ML-r2SCAN meta-GGA predicts that Al4ZnO7 (C2/c, #15) (300 K) has an isotopically pure lattice thermal conductivity of 6 W/(m K).
ML-r²SCAN+rVV10 gives Bi2SnSe4 (R-3m) a mean lattice thermal conductivity with one isotope of each element at 300 K by the Boltzmann equation in r2SCAN of 1.4 W/(m K).
ML-r²SCAN+rVV10 gives Ga2CaBa2P4 (C2/m, #12) (300 K) an isotopically pure lattice thermal conductivity of 3.0 W/(m K).
ML-r2SCAN meta-GGA predicts that BeCeLaN3 (P21/m, #11) has a mean lattice thermal conductivity with one isotope of each element at 300 K by the Boltzmann equation in r2SCAN of 5 W/(m K).